Formula, Space group, Method, Hole mass [m_e]
K2BaW2O8, P1, ML-r2SCAN, 10.9
Ba2PrTe2AuO8, P2_1/m, ML-r2SCAN, 1.91
Si15H14BrGaO2, P-1, ML-r2SCAN+rVV10, 2.45
CsNa5Zn2Hg4F22, Pmc2_1, ML-r2SCAN, 11.9